Estimates, from a fitted model

ML-estimated band gap E_g [electron volts]
SrNb₂Pb₃O₉: 3.33
AsSnAu: 0.43
Pb₂Sc₀.₃Nb₁.₇O₆: 3.41
SiTeSe4: 1.43
Cs₂ZnGe₃Se₇.₅₂S₀.₄₈: 2.30
BiFe₀.₈₉Ni₀.₁₁O₃: 2.25
BaPd₂Te₄: 0.41
KLaGe2Se5: 2.03
CaGe₂N₂O₂: 3.93
Sr0.97Ba0.03CuSeF: 2.84
Tl₂Ge(SbSe₃)₂: 1.10
Sn0.2Ge0.8H4: 6.32
HgTa2O6: 3.48
CsP₃: 2.20
GeAs₂S₆ (R3, No. 146): 2.35
Ga₂SiGeS₆: 2.83
S5Bi7F11: 2.23
Li₀.₉₅K₀.₀₅Te₂In: 1.75
MnZnS₂: 3.35
Sc2Bi5BrO10: 2.75
GeBr₁.₂₅F₀.₇₅: 3.45
Ag₂In₂Te₂.₉₈Se₀.₀₂S: 1.15
As2C2O9: 5.45
Li₃Ti₂Be₃B₃O₁₃: 4.37
cupric iodide (CuI₂) (Pnma, No. 62): 1.50
La₄Se₇: 1.29
Ca₀.₀₈Zn₀.₉₂O: 3.29
CuSbSCl₂: 1.72
Cs2FeSi3S8: 2.50
Hg₃Hf₂N₄Cl₂: 2.20
Lu0.14Ho0.86VO4: 3.73
Hg₃PS₄Cl: 2.64